Estimated by a model fitted to DFT

HfO2, Re_Hf–V_Hf pair in charge state -1, polar orthorhombic by surrogate r2SCAN -> energy barrier for diffusion (excluding formation) 2.98 eV
MgO (Fm-3m), Cl_i in charge state +1, rock-salt by ML-predicted HSE06 -> activation energy for migration 1.51 eV
Y3Al5O12, substitutional I on the O sublattice diffusing with a O vacancy, q = -1, garnet by ML-predicted r2SCAN -> activation energy for migration 4.1 eV
LaAlO3 (R-3c), W migration by the interstitial mechanism, rhombohedral, charge +6 by surrogate r2SCAN -> kinetic barrier to long-range diffusion 3.54 eV
ZnS (F-43m), Nb migration by the vacancy mechanism, zinc-blende, on Zn's site, paired with a vacancy of Zn, charge +1 by ML-estimated r2SCAN -> migration barrier 1.72 eV
Sc2O3 (Ia-3), Fe hopping via vacancies, bixbyite, on Sc's site, paired with a vacancy of Sc, charge -3 by ML-HSE06 -> migration barrier 2.28 eV
Pt (Fm-3m), Pt-site Pd with an adjacent Pt vacancy, fcc by ML-r2SCAN -> migration barrier 1.43 eV
GaP (F-43m), Hf on Ga moving with a neighbouring V_Ga carrying total charge -2, zinc-blende by surrogate HSE06 -> long-range migration barrier 2.17 eV
Ga2O3 (C2/m), interstitially diffusing Re carrying total charge +3, β-phase by estimated HSE06 -> energy barrier for diffusion (excluding formation) 1.42 eV
rock-salt ZrN, Ru on the N site paired with a N vacancy by ML-estimated r2SCAN -> migration barrier 3.91 eV
CaF2 (Fm-3m), beryllium migration by the interstitial mechanism, fluorite-type, charge 0 by surrogate r2SCAN -> activation energy for migration 0.85 eV
hexagonal La2O3, Ta(i) in charge state +2 by ML-predicted HSE06 -> kinetic barrier to long-range diffusion 1.67 eV
anatase TiO2, Mn_Ti-V_Ti pair with charge -1 by ML-estimated r2SCAN -> kinetic barrier to long-range diffusion 2.39 eV
Si (Fd-3m), Bi migration by the interstitial mechanism, diamond-cubic, charge +1 by ML-predicted HSE06 -> migration barrier 1.2 eV
SiC (P63mc), vacancy-mediated nitrogen diffusion, 4H, on Si's site, paired with a vacancy of Si, charge +2 by ML-r2SCAN -> migration barrier 6.66 eV
MoS2 (P63/mmc), interstitial Ta [0], bulk 2H by ML-r2SCAN -> migration barrier 1.54 eV